Estimated by a model fitted to DFT

Calculations on K at an interstitial site and one Lu atom in place of a host In atom on neighbouring sites in zinc-blende InP with ML-predicted HSE06 yield a complex binding energy for total charge +1 of 0.06 eV.
With ML-predicted HSE06, we obtain for a single Ga atom replacing Si directly beside the K interstitial in SiGe, ordered as zinc blende (the real alloy is random) a binding energy of the complex formed via Ga_Si(-1) + K_i(+1) → Ga_Si–K_i(0) of 0.45 eV.
With ML-predicted HSE06, we obtain for a single Na atom replacing Hf immediately neighbouring an extra Li atom between lattice sites in m-HfO2 a binding energy associated with Na_Hf(0) + Li_i(+1) → Na_Hf–Li_i(+1) of 0.53 eV.
With ML-predicted HSE06, we obtain for substitutional Re on the In site immediately neighbouring one O atom in an interstitial position in bixbyite In2O3 (space group Ia-3) a neutral-state association energy of 2.37 eV.
With surrogate r2SCAN, we obtain for Be on interstitial sites in the +2 charge state in LaAlO3 (space group R-3c) (rhombohedral) an energy barrier for diffusion (excluding formation) of 1.43 eV.
With ML-HSE06, we obtain for Ag in place of one Hf atom paired with a vacancy on the Si site in hafnon, HfSiO4 a complex binding energy with E_F at the conduction band's bottom of -2.33 eV.
Calculations on substitutional P on the N sublattice beside substitutional Mg on the Si sublattice in β-Si3N4 with ML-HSE06 (remark: shallow levels aren't counted) yield a depth of the +2/0 level below the CBM of 4.06 eV.
Calculations on interstitial Cu next to interstitial H in germanium with estimated HSE06 yield a complex binding energy with E_F at the valence band's top of 0.1 eV.
With ML-predicted HSE06, we obtain for a single Zn atom replacing Si and one Cr atom in place of a host Si atom side by side in Si-I a binding energy, neutral complex from neutral partners of 2.07 eV.
Calculations on Zn occupying one Ga site directly beside substitutional Ag on the Ga site in cubic GaSb with ML-HSE06 yield a defect-pair binding energy for Ag_Ga(-2) + Zn_Ga(-1) → Ag_Ga–Zn_Ga(-3) of -0.47 eV.
Calculations on Ba on the In site next to Ca on the Ga site in InGaZnO4 (space group P2/m) (an ordered alloy) with surrogate HSE06 yield a binding energy associated with Ba_In(0) + Ca_Ga(0) → Ba_In–Ca_Ga(0) of 0.45 eV.
With ML-estimated HSE06, we obtain for the Si_O-Li_i complex in rutile GeO2 (remark: shallow levels aren't counted) a transition level above valence band (+1/0) of 2.4 eV.
Calculations on La in place of one Al atom next to a Te_As substitution in zinc-blende AlAs (space group F-43m) with ML-estimated HSE06 yield a binding energy (positive if they attract) (Fermi level at the conduction band's bottom) of 0.07 eV.
With ML-estimated r2SCAN, we obtain for diffusing N interstitials with charge -1 in monoclinic ZrO2 a long-range migration barrier of 2 eV.
With surrogate HSE06, we obtain for a V_P vacancy paired with a carbon atom at an interstitial site in zinc-blende GaP a binding energy for all-neutral constituents of 2.72 eV.
With ML-predicted HSE06, we obtain for a complex of an extra, interstitial C atom and interstitial Co in C (space group Fd-3m) (remark: shallow levels aren't counted) a ε(+1/0) referenced to the valence band edge of 2.39 eV.